Properties predicted by machine learning for materials that may not exist (not calculations).

At the ML-GW (G0W0 from r2SCAN) level, ordered K0.5Li0.5ZnCl1.5Br1.5 (P1) shows a predicted band gap of 6.67 eV.
According to ML-r2SCAN with HSE06's shift, melt-quenched amorphous HfTeSe (atomic ratio Hf:Te:Se = 22:34:44) (remark: a learned potential made the glass; this method failed a lab check) has a predicted Tauc gap of 1.27 eV.
At the ML-r²SCAN level, the (11-22) surface of TaHf2 (P6/mmm) shows a work function of 3.73 eV.
According to ML-r2SCAN+rVV10, melt-quenched amorphous Hf–Mg–Al–Ti–O (19.7 at.% Hf, 8.9 at.% Mg, 5.6 at.% Al, 3 at.% Ti and 62.8 at.% O) (remark: a learned potential made the glass) has a Young's modulus of 143 GPa.